Estimates, from a fitted model

ML-estimated forbidden gap [electronvolts]:
Li0.9Zn0.07Ge1.93Ga0.1N3 | 3.7
Pb0.8Te0.2Sn0.15Se0.85 | 0.19
AgAuSe4 | 0.67
Ge4Te3S | 0.66
cubic Si0.99Sn0.01 (Fd-3m) | 1.1
CrSnTe3 | 0.20
Ag0.96Pb0.04MoAsO6 | 2.8
Cd0.4Mg0.6Se | 3.0
Cd0.04In0.96Te0.05As0.95 | 0.56
Na0.9K0.1AsSe2 | 1.9
orthorhombic Sm0.99Nd0.01I3 (Cmcm) | 2.8
SiZn2S4 | 3.7
Rb0.8Tl0.2Cl | 5.2
GaSb0.75P0.25 | 0.9
KZnBO3 | 4.1
HfZn2SO3 | 3.4